Estimated by a model fitted to DFT

compound; method; remark; work of separation per unit area [J m-2]
PdCoO2(01-15) [R-3m] on top of Y5Ge3(0001) [P6_3/mcm]; estimated r²SCAN+rVV10; -; 4.04
R-3m Ti5Al2C3(0001) on P63/mmc K3Bi(10-10); estimated r²SCAN+rVV10; this method failed a lab check: work of separation; 0.96
TiIr3(111) [Pm-3m] on top of SrF2(111) [Fm-3m]; estimated r²SCAN+rVV10; this method failed a lab check: work of separation; 0.66
BaS(100) [Fm-3m] on top of RbDyO2(0001) [R-3m]; estimated r²SCAN+rVV10; -; 0.17
Pd13Te3(111) [Fd-3m] on top of Zr2Ni(110) [I4/mcm]; estimated r²SCAN+rVV10; -; 4.52
TiW(110) [Fd-3m] [bcc (110)] on top of Ni3P(110) [I-4]; estimated r²SCAN+rVV10; -; 4.25
Pm-3m ZrRh3(100) on Fd-3m Si(100); estimated r²SCAN+rVV10; this method failed a lab check: work of separation; 5.63
TiGe2(001) [Fddd] on top of LuPO4(110) [I4_1/amd]; estimated r²SCAN+rVV10; this method failed a lab check: work of separation; 0.61